# Machine-learning estimates for known or invented materials (not calculations)

formula & symmetry & case & functional & vacuum work function [eV] \\
\hline
(0001) LiRe₃O₆ surface & No. 193 & - & ML-r2SCAN meta-GGA & 3.81 \\
(112) HfV₂ surface & No. 139 & - & ML-r2SCAN meta-GGA & 3.70 \\
Ba2CuAs & P21/m & (001) surface & ML-r2SCAN meta-GGA & 1.88 \\
(131) Li₃DyPd₈Si₄ surface & No. 8 & - & ML-r2SCAN meta-GGA & 4.05 \\